V₃W₄Mo₄ (space group C2/m), (7 1 0) surface / ML-r2SCAN meta-GGA / work function 4.54 eV
HfAl₃ on top of H-terminated diamond(100) / ML-r2SCAN meta-GGA / interface energy 1.86 J/m²
a-Ca–Si–B–O (19 at.% Ca, 16.6 at.% Si, 4.9 at.% B and 59.5 at.% O) / ML-r2SCAN meta-GGA (remark: a learned potential made the glass) / static dielectric constant 8.5
MgNiSn2Te4 (space group I4/mmm) / ML-r²SCAN+rVV10 / estimated band gap 0.00 eV